- CsAt (cesium astatide) in No. 225: ML-r2SCAN+rVV10 hole mass 2.08 m_e
- Sc3TlAg12Br24 in No. 14: ML-r2SCAN+rVV10 hole mass 2.43 m_e
- RbAgBeBr4 in P21/m: ML-r2SCAN+rVV10 hole mass 1.82 m_e
- MgAlH5 in No. 20: ML-r²SCAN hole mass 1.14 m_e
- RbLaMgO3 in P21/m: ML-r²SCAN hole mass 5.1 m_e
- Rb3ScAs2 in No. 72: ML-r2SCAN+rVV10 hole mass 0.87 m_e
- TlBaGeO3(OH) in No. 4: ML-r²SCAN hole mass 2.27 m_e
- C26H20Ge2S6 in P-1: ML-r2SCAN+rVV10 hole mass 5.5 m_e
- Li2PbS2 in P-3m1: ML-r²SCAN hole mass 0.71 m_e
- Pb2(CO3)F2 in No. 60: ML-r²SCAN hole mass 2.17 m_e
- LiBaSb in No. 194: ML-r2SCAN+rVV10 hole mass 0.36 m_e
- TlHg3TiTa3O14 in No. 166: ML-r2SCAN+rVV10 hole mass 2.27 m_e
- Ge2Te2Mo21Pd3Se48 in No. 2: ML-r2SCAN+rVV10 hole mass 2.35 m_e
- CsSrSb in P4/nmm: ML-r2SCAN+rVV10 hole mass 2.29 m_e
- Ba2LaGaS5 in No. 2: ML-r2SCAN+rVV10 hole mass 1.43 m_e
- C4H10Br2CuN2O4 in No. 15: ML-r2SCAN+rVV10 hole mass 10.4 m_e
- Na2Pb3NpS6 in No. 12: ML-r2SCAN+rVV10 hole mass 1.05 m_e
- K2LaBiTe4 in No. 10: ML-r2SCAN+rVV10 hole mass 1.05 m_e
- La2Cu2O2SeS in No. 99: ML-r²SCAN hole mass 0.96 m_e
- Pb(BF4)Br in C2/m: ML-r2SCAN+rVV10 hole mass 1.25 m_e
- Fr3Cr2I9 in No. 167: ML-r2SCAN+U+rVV10 hole mass 1.44 m_e
- C4H10ClNO in No. 2: ML-r2SCAN+rVV10 hole mass 8.4 m_e
- Ba2PbSe3 in No. 71: ML-r2SCAN+rVV10 hole mass 0.76 m_e
- Mg2HgSe3 in No. 36: ML-r2SCAN+rVV10 hole mass 1.30 m_e
- Si2O3F2 in P321: ML-r²SCAN hole mass 7.1 m_e
- F4H16Br6P2Sn in Pbca: ML-r2SCAN+rVV10 hole mass 3.6 m_e
- Ca3Y3N5 in P-1: ML-r²SCAN hole mass 1.16 m_e
- Ba2AsO3(PO4) in No. 8: ML-r²SCAN hole mass 6.2 m_e
- BaGe3S4 in Pm: ML-r²SCAN hole mass 0.72 m_e
- Zn16TeSeO14 in No. 216: ML-r2SCAN+rVV10 hole mass 1.91 m_e
- Co4Sb2O9 in No. 55: ML-r²SCAN hole mass 9.7 m_e
- phenanthrene (C14H10): ML-r2SCAN+rVV10 hole mass 4.9 m_e